Machine-learning estimates (not first-principles results):

cubic Al(110) on top of hexagonal La(0001)
functional: ML-r2SCAN+rVV10
work function of the film minus that of the substrate: 0.86 eV

Pm-3n Nb3Au(100) on Im-3m W(110)
functional: ML-r2SCAN+rVV10
work function of the film minus that of the substrate: -0.81 eV